Values estimated by a neural network (not first-principles results):

1. Fm-3m CrN(100) on Fd-3m Si(110): ML-r2SCAN+rVV10 with HSE06 band edges valence-band offset (CrN minus Si) -0.56 eV
2. P-3m1 PtS2(0001) on top of P4_32_12 ZnP2(001): ML-r2SCAN+rVV10 with HSE06 band edges valence-band offset (PtS2 minus ZnP2) -0.11 eV
3. Fm-3m BaO(100) on top of I-42m Cu2HgGeS4(001): ML-r2SCAN+rVV10 with HSE06 band edges valence-band offset (BaO minus Cu2HgGeS4) -0.73 eV
4. Fr5Na6Li4F15 (C2/m): ML-r²SCAN (remark: without LO-TO splitting) highest-frequency Γ mode without LO–TO splitting 501 cm-1
5. amorphous silicon-selenium (21 at.% Si and 79 at.% Se): ML-r2SCAN+D3 (remark: a learned potential made the glass) per-atom formation energy -0.22 eV per atom
6. trigonal ZnBeTe2 (zinc beryllium telluride) (P3m1, No. 156): ML-GGA-PBEsol B_0 53 GPa
7. Sr0.5Pb0.5HfO3/YScO3 heterostructure (substrate: NaNbO3(001)): an ML model of a dielectric-dependent hybrid with spin–orbit coupling (remark: this method failed a lab check) conduction-band offset (YScO3 minus Sr0.5Pb0.5HfO3) 2.30 eV
8. In0.0625Ga0.9375As0.625P0.375/Cd0.0625Mg0.9375S0.5625Se0.4375 heterostructure (substrate: Ge(110)): ML-HSE06 with spin–orbit coupling (remark: this method failed a lab check) valence-band offset (In0.0625Ga0.9375As0.625P0.375 minus Cd0.0625Mg0.9375S0.5625Se0.4375) 1.93 eV
9. cubic MgVCuO4 (magnesium vanadium copper oxide) (P2_13, No. 198): ML-r²SCAN formation energy -2.24 eV per atom
10. monoclinic HfCr2TeO9(1 0 0) slab (P2_1, No. 4), from the bulk band edges: ML-HSE IP 8.11 eV
11. tetragonal LaAg2GaO2S2 (P4mm, No. 99): ML-r²SCAN (remark: without LO-TO splitting) highest-frequency Γ mode without LO–TO splitting 551 cm-1
12. KBeCrS3 (Cmcm): ML-r²SCAN conduction-band effective mass 1.21 m_e
13. Pm-3m YAg(110) on R-3m Sb(0001): ML-r2SCAN+rVV10 (remark: this method failed a lab check) work of separation (WoS) 1.51 J/m²
14. hexagonal Gd2(HPO3)3 (P6_3/m, No. 176): ML-r²SCAN ε_inf 2.76
15. orthorhombic SrLaAgSe2S (Cmcm, No. 63), substitutional N on the Se site: ML-r2SCAN+rVV10 with HSE06 band edges (remark: further charges may be stable) trap level E_t − E_v (0/-1) 0.55 eV
16. PbHfO3/LaAl0.25Ga0.75O3 heterostructure (substrate: SrSnO3(001)): an ML model of a dielectric-dependent hybrid with spin–orbit coupling (remark: this method failed a lab check) valence-band offset (PbHfO3 minus LaAl0.25Ga0.75O3) 0.79 eV